{"formula": "γ-AgI(110)/SrCd2P2(0001) (P-3m1)", "xc": "ML-r²SCAN+rVV10 with HSE06 band edges", "valence-band edge of AgI above that of SrCd2P2 [eV]": -0.70}
{"formula": "cubic ZnS(100)/orthorhombic AlO2H(100)", "xc": "ML-r²SCAN+rVV10 with HSE06 band edges", "valence-band edge of ZnS above that of AlO2H [eV]": 2.73}
{"formula": "trigonal Nd2O2S(0001)/trigonal MgI2(0001)", "xc": "ML-r²SCAN+rVV10 with HSE06 band edges", "remark": "4f levels left out", "valence-band edge of Nd2O2S above that of MgI2 [eV]": 1.23}
{"formula": "cubic BeSe(110)/tetragonal BiOCl(001)", "xc": "ML-r²SCAN+rVV10 with HSE06 band edges", "valence-band edge of BeSe above that of BiOCl [eV]": 2.09}
{"formula": "Fm-3m Na2S(110) on P21/m PbTi3O7(100)", "xc": "ML-r²SCAN+rVV10 with HSE06 band edges", "valence-band edge of Na2S above that of PbTi3O7 [eV]": 0.56}
{"formula": "cubic RbCl(100)/rhombohedral Ga2O3(01-12), fit 3", "xc": "ML-r²SCAN+rVV10 with HSE06 band edges", "valence-band edge of RbCl above that of Ga2O3 [eV]": -0.51}
{"formula": "P4/nmm LaCuOSe(102) on C2/c BiVO4(110)", "xc": "ML-r²SCAN+rVV10 with HSE06 band edges", "valence-band edge of LaCuOSe above that of BiVO4 [eV]": 2.41}
{"formula": "trigonal MgBr2(0001)/trigonal Nd2O2S(0001)", "xc": "ML-r²SCAN+rVV10 with HSE06 band edges", "remark": "4f levels left out", "valence-band edge of MgBr2 above that of Nd2O2S [eV]": -2.43}
{"formula": "matlockite-type PbBrF(001)/tetragonal AgLaOS(001), fit 2", "xc": "ML-r²SCAN+rVV10 with HSE06 band edges", "valence-band edge of PbBrF above that of AgLaOS [eV]": -2.87}
{"formula": "F-43m BAs(110) on P-3m1 La2O2Se(01-11)", "xc": "ML-r²SCAN+rVV10 with HSE06 band edges", "valence-band edge of BAs above that of La2O2Se [eV]": 1.02}
{"formula": "rhombohedral SrCN2(11-20)/cubic ZnSe(110)", "xc": "ML-r²SCAN+rVV10 with HSE06 band edges", "valence-band edge of SrCN2 above that of ZnSe [eV]": -1.18}
{"formula": "tetragonal Y2Ge2O7(100)/cubic Rb2Se(111)", "xc": "ML-r²SCAN+rVV10 with HSE06 band edges", "valence-band edge of Y2Ge2O7 above that of Rb2Se [eV]": -3.40}
{"formula": "tetragonal WO3(001)/anti-PbCl2-type Cs2S(101)", "xc": "ML-r²SCAN+rVV10 with HSE06 band edges", "valence-band edge of WO3 above that of Cs2S [eV]": -1.95}
{"formula": "rhombohedral RbSmO2(10-11)/cubic MgAl2O4(110)", "xc": "ML-r²SCAN+rVV10 with HSE06 band edges", "remark": "4f levels left out", "valence-band edge of RbSmO2 above that of MgAl2O4 [eV]": 1.14}
{"formula": "Pmn21 AgCu2PS4(010) on Pm-3m SrTiO3(100)", "xc": "ML-r²SCAN+rVV10 with HSE06 band edges", "valence-band edge of AgCu2PS4 above that of SrTiO3 [eV]": 0.84}
{"formula": "Pa-3 MgTe2(100) on P63/mmc MoSe2(0001), fit 2", "xc": "ML-r²SCAN+rVV10 with HSE06 band edges", "valence-band edge of MgTe2 above that of MoSe2 [eV]": -0.13}